Estimated by a model fitted to DFT

[estimated HSE06] monoclinic HfO2 (P21/c), B on Hf's site next to Mg on Hf's site (remark: shallow levels aren't counted): +1/0 thermodynamic level below the CBM = 4.92 eV